Estimated by a model fitted to DFT

CoPt (100) on top of lanthanum hafnate (110) / ML-r²SCAN+rVV10 (remark: this method failed a lab check: work of separation) / work of separation: 1.3 J m-2
I4/mmm Gd2BiO2(001) on Fm-3m Ba2MgWO6(100) / ML-r²SCAN+rVV10 (remark: this method failed a lab check: work of separation) / work of separation: 2.8 J m-2